Surrogate-model predictions

According to ML-estimated HSE06, the nearest-neighbour pair of the Au_Si substitutional defect and Na occupying one Si site in diamond cubic Si has a binding energy of the pair in charge state 0 of 2.19 eV.